A fitted model's guesses for materials that may not exist.

According to ML-r2SCAN+rVV10, Al29.1Zr6.2B3.5O61.2 glass (remark: a learned potential made the glass) has a density of 3.55 g/cm³.
At the ML-r2SCAN+rVV10 level, bilayer SrGeSe3 (remark: this method failed a lab check) shows a work of separation of 0.285 J/m².
At the ML-r2SCAN+rVV10 level, amorphous Zn35Mg33Sn17Al15 oxide (remark: a learned potential made the glass) shows a formation energy of -2.27 eV/atom.
According to ML-DD-RSH-CAM, a Mg antisite on the Ca site in CaMgAl2O5 (space group P2_1/c, No. 14) (remark: further charges may be stable) has a transition level above valence band (+1/0) of 1.96 eV.
According to ML-DFT-r2SCAN, Sc3IrO (space group Cmcm) has a predicted band gap of 0.00 eV.
According to ML-DFT-r2SCAN, LaZn3As3 (space group C2/m) has a mean lattice thermal conductivity with one isotope of each element at 300 K by the Boltzmann equation in r2SCAN of 1.75 W/(m K).
According to ML-DFT-r2SCAN, the U16GaP7C16(121) surface (space group I4/m, No. 87) has a work function of 3.28 eV.
According to ML-r2SCAN+rVV10, BL Li2WSe4 (remark: this method failed a lab check) has a work of separation of 0.205 J/m².